Estimates for ideal, clean interfaces

We ran estimated r2SCAN+rVV10 on a film of NbB2(0001) [P6/mmm] on ZnTe(111)B [F-43m] (remark: this method failed a lab check: work of separation) and found that its interfacial work of separation is 2.45 J m⁻².